Neural-network predictions (not simulated directly):

Task: estimate the ML-r2SCAN result for Ti6Ni2ON3 in P-42m.
Answer: estimated band gap 0.00 eV

Q: What does ML-HSE06 give for Ta incorporated on the Mo sublattice (TaMo) in Sr6Ca4Mo5O25 in #2 (remark: further charges may be stable)?
A: The transition level above valence band (0/-1) is 0.97 eV.

Q: What does ML-r2SCAN and HSE06 give for Ca3Y2Cu2PtO10 in #176?
A: The static dielectric constant is 15.0.

Q: What does ML-r2SCAN give for a largely disordered TiZr gate on Al2O3, interfacial oxygen 4.5 nm⁻² (remark: a learned potential made the glass)?
A: The unrelaxed work of separation is 3.15 J/m².

Q: What does ML-HSEsol give for Be2SiS2Br4 in Fdd2?
A: The formation energy is -0.97 eV/atom.

Task: estimate the ML-r2SCAN result for SrCa2V2O8 in #25 (remark: without LO-TO splitting).
Answer: highest zone-center phonon 906 cm-1

Q: What does ML-r2SCAN give for the (10-1) facet of C20H30Se in #5 (from the bulk band edges)?
A: The ionization potential is 4.77 eV.

Task: estimate the ML-r2SCAN result for Ce2HfPd8N4 in #129.
Answer: estimated band gap 0.00 eV

Q: What does ML-r2SCAN give for the (101) facet of Sr6Ag3Pd6Rh2Au2 in #17?
A: The surface energy is 0.92 J/m2.

Q: What does ML-r2SCAN give for the (010) facet of Sr3(PO4)2 (strontium phosphate) in #14?
A: The surface energy is 0.71 J/m2.

Q: What does ML-r2SCAN give for Rb3CeF7 in #8?
A: The electron effective mass is 48 m_e.

Q: What does ML-r2SCAN give for C8H3F2NO in #19?
A: The electronic permittivity is 2.83.

Task: estimate the ML-r2SCAN+U result for Sr2ScUO6 in P21/c (at 300 K).
Answer: isotopically pure lattice thermal conductivity 3.9 W/(m K)

Task: estimate the ML-r2SCAN+rVV10 with HSE06 band edges result for tetragonal BaTiO3(100) with a cubic GaSb(110) overlayer, lattice match 2.
Answer: valence offset (film less substrate) 3.00 eV

Task: estimate the ML-r2SCAN+rVV10 result for monolayer h-BN on IrO2(110).
Answer: unrelaxed work of separation 0.70 J/m²

Q: What does ML-r2SCAN give for MgTi5Rh6 in Immm?
A: The formation energy is -0.80 eV/atom.

Task: estimate the ML-HSE06 result for interstitial H in Ca2MnAs2 in Ibam (remark: further charges may be stable).
Answer: transition level above valence band (0/-1) 0.85 eV

Q: What does ML-r2SCAN give for a Be gate on ZrO2, interfacial oxygen 7 nm⁻² (remark: a learned potential made the glass)?
A: The unrelaxed work of separation is 3.45 J/m².

Task: estimate the ML-r2SCAN+rVV10 with HSE06 band edges result for a bcc Mo(111)/cubic K2O(111) stack (remark: this method failed a lab check).
Answer: electron barrier 0.53 eV

Q: What does ML-r2SCAN give for PbMgNpO6 in #8?
A: The electronic permittivity by r2SCAN is 5.27.

Q: What does ML-RPBE give for the (111) facet of V8Al in #12?
A: The adsorption energy of CO by RPBE is -2.62 eV.

Task: estimate the ML-r2SCAN+rVV10 with HSE06 band edges result for a tetragonal CuAu(101)/tetragonal InGaSb2(001) [zincblende (100)] stack (remark: this method failed a lab check).
Answer: electron barrier 0.08 eV

Task: estimate the ML-r2SCAN result for In3AsP2 in #9.
Answer: estimated band gap 0.73 eV

Task: estimate the ML-r2SCAN result for Ho2Te3 in Cmcm (at 300 K).
Answer: isotopically pure lattice thermal conductivity 1.63 W/(m K)